Q: What does ML-r2SCAN+U give for BiCrTeO6 in P21/c (at 300 K)?
A: The lattice thermal conductivity κl in the absence of isotopic disorder is 5 W/m-K.